ML estimates for possibly hypothetical materials:

[ML-r2SCAN] orthorhombic FeNi₅ [Cmmm, #65], neutral Va_Fe, Fe-rich chemical potentials: formation energy = 2.2 eV
[ML-r²SCAN+rVV10] rhombohedral BaY₅SbTe₁₀ [R3̄m, #166], temp. 300 K: phonon thermal conductivity of the isotopically pure crystal = 1.2 W/(m K)
[ML-r²SCAN with HSE06's shift] amorphous Ge39Sb9Sn12Te40 (remark: a learned potential made the glass; this method failed a lab check): predicted Tauc bandgap Eg = 0.3 eV
[ML-r2SCAN] crystalline Y gate electrode on a-HfSiO₄ (remark: a learned potential made the glass; this method failed a lab check): effective work function (EWF) = 3.7 eV
[ML-r2SCAN] orthorhombic Ca₃Al₂N₄ [Pnna, #52]: orientation-averaged linear expansion coefficient α(300 K) = 9 ×10⁻⁶ K⁻¹
[ML-r²SCAN+rVV10] monoclinic SrCd₂S₃ [C2/c, #15], temp. 300 K: phonon thermal conductivity of the isotopically pure crystal = 1.1 W/(m K)
[ML-HSE06 with spin–orbit coupling] InAs0.125P0.875/GaAs on In0.3125Al0.6875P(001) (remark: this method failed a lab check): ΔEc (GaAs relative to InAs₀.₁₂₅P₀.₈₇₅) = 0.2 eV
[ML-HSE06 with spin–orbit coupling] interface of InSb₀.₄₃₇₅As₀.₅₆₂₅ with GaSb₀.₂₅As₀.₇₅, pseudomorphic on GaAs(110) (remark: this method failed a lab check): ΔEv (InAs₀.₅₆₂₅Sb₀.₄₃₇₅ relative to GaAs₀.₇₅Sb₀.₂₅) = 0.6 eV
[ML-r²SCAN+rVV10] ML BiOI contacted by As(0001): unrelaxed work of separation W_sep = 0.2 J m⁻²
[ML-r²SCAN with HSE06's shift] Al₃₄.₃Ge₅.₉La₃.₂Mg₂.₃O₂₂.₃N₃₂ glass (remark: a learned potential made the glass; this method failed a lab check): predicted Tauc bandgap Eg = 4.1 eV
[ML-r2SCAN] mascagnite ((NH₄)₂SO₄), (103) face, from the bulk band edges: valence band maximum below the vacuum level = 6.9 eV
[ML-r²SCAN+rVV10 with HSE06 band edges] Pnma GeSe(100) on Pna21 MgSiN2(010): ΔEv (GeSe relative to MgSiN₂) = 1.9 eV
[ML-r2SCAN] monoclinic LiVO₂F₂ [P2₁, #4]: ΔHf = -2.8 eV/atom
[ML-r²SCAN+rVV10] trigonal ZnGaSe₂ [P3̄m1, #164], (0001) face, from the bulk band edges: valence band maximum below the vacuum level = 5.2 eV
[ML-r²SCAN on a learned potential's paths] AuSi2 [Fm-3m], Si migration by the vacancy mechanism, path: the easiest: activation barrier for hopping = 0.5 eV
[ML-r2SCAN] cubic Zn₄CuNiAgAs₄ [P4̄3m, #215]: predicted bandgap energy = 0.0 eV
[ML-r²SCAN+rVV10] Y(0001)/Ta₂C(011̄1) (remark: this method failed a lab check): interfacial cleavage energy = 3.1 J m⁻²
[ML-r²SCAN+rVV10] Pt(111)/N-terminated Ta₂N(112̄1) (remark: this method failed a lab check): interfacial cleavage energy = 3.2 J m⁻²
[ML-r²SCAN+rVV10] monoclinic TlAsS₂(001) on top of cubic NaF(100), fit 2 (remark: this method failed a lab check): work of separation (WoS) = 0.2 J m⁻²
[ML-r2SCAN] hexagonal LaFeP [P6₃/mmc, #194], (0001) face: surface energy per unit area = 1.4 J m⁻²
[ML-r2SCAN] monoclinic Li₂In₄As₃I₃O₁₂ [C2/c, #15], (100) face, from the bulk band edges: valence band maximum below the vacuum level = 6.3 eV
[ML-r2SCAN] rhombohedral Tl₆ClSe₁₂ [R3̄, #148]: intrinsic resistivity at 300 K = 170 μΩ-cm
[ML-HSE06 with spin–orbit coupling] interface of In₀.₃₁₂₅Ga₀.₆₈₇₅P₀.₅₆₂₅Sb₀.₄₃₇₅ with Ga₀.₁₂₅Al₀.₈₇₅As, pseudomorphic on InP(001) (remark: this method failed a lab check): ΔEv (In₀.₃₁₂₅Ga₀.₆₈₇₅P₀.₅₆₂₅Sb₀.₄₃₇₅ relative to Al₀.₈₇₅Ga₀.₁₂₅As) = 0.6 eV
[ML-r²SCAN+rVV10 with HSE06 band edges] Fm-3m SrS(100) on R-3m CaCN2(01-12): ΔEv (SrS relative to CaCN₂) = 0.4 eV
[ML-r²SCAN+rVV10 with HSE06 band edges] triclinic C₆H₅K₂RbO₇ [P1̄, #2], S_O (remark: further charges may be stable): transition level ε(0/+1) measured from the VBM = 1.0 eV
[ML-HSE06] monoclinic CuK₂Np₃Se₆ [C2/m, #12]: predicted bandgap energy = 1.2 eV
[ML-HSE06] tetragonal Mg₂OSe [I4̄2d, #122], (101) face, from the bulk band edges: valence band maximum below the vacuum level = 6.4 eV
[ML-HSE06] α-BaSn(PO₄)₂: high-frequency dielectric constant = 2.7
[ML-r2SCAN] rhombohedral RbZn₄Sb₃O₁₂ [R3, #146], (112̄0) face: surface energy per unit area = 1.2 J m⁻²
[ML-r²SCAN+rVV10 with HSE06 band edges] ML h-BN contacted by IrTe₂ (remark: this method failed a lab check): Schottky barrier Φn = 3.8 eV
[ML-r2SCAN] V2Ti [I4/mcm], (112) surface: r2SCAN-calculated oxygen adsorption energy ΔE_O = -3.4 eV
[ML-r²SCAN+rVV10] amorphous La59Al28Ti13 oxide (remark: a learned potential made the glass): formation energy relative to the pure elements = -3.6 eV/atom